Calculated results with some random noise added

The Bi–Ga complex (BiSi–GaSi) in Si was studied in approximate HSE06, where its pairing energy (energy released on pairing) for E_F = E_v + E_g/2 equals 0.71 eV.